# Estimates from a network trained on simulations for real and hypothetical materials

ML-r2SCAN+rVV10 with HSE06 band edges predicts that Fd-3m NdMg2(100) on Pmc21 InGaN2(010) [wurtzite (10-10)] (remark: this method failed a lab check; 4f levels left out) has an electron barrier of -0.07 eV.